Formula & Theory & Remark & DC dielectric constant \\
\hline
germanium-antimony-tellurium-selenium glass (9 at.% Ge, 20 at.% Sb, 24 at.% Te and 47 at.% Se) & ML-r²SCAN & a learned potential made the glass & 22.2 \\